Surrogate-model predictions

ML-r2SCAN+rVV10 run on tetragonal TaMoN (001) covered by orthorhombic BaAg2 (121) finished: ideal work of separation (W_sep) = 1.16 J m-2
ML-r2SCAN+rVV10 run on I4/mcm Ni2B(110) on P-6m2 TaN(10-11) finished: ideal work of separation (W_sep) = 4.44 J m-2
ML-r2SCAN+rVV10 run on β-W (110) covered by ZrSi2-type HfGe2 (010) finished: ideal work of separation (W_sep) = 4.29 J m-2
ML-r2SCAN+rVV10 run on hexagonal C (0001) covered by cubic LaS (100) finished: ideal work of separation (W_sep) = 0.52 J m-2